# Learned estimates of DFT results (not simulated directly)

We ran ML-r2SCAN+rVV10 on monoclinic AlTlAs₂ in P2/m, No. 10 (temperature: 300) and found that its average lattice thermal conductivity κ_L at 300 K without isotope scattering (Boltzmann transport equation, r2SCAN) is 4 W m-1 K-1. When orthorhombic Ba₂BAs₂F in Pnma, No. 62 (at T = 300 K) is calculated with ML-DFT (r2SCAN), the monoisotopic lattice thermal conductivity is 2.0 W m-1 K-1.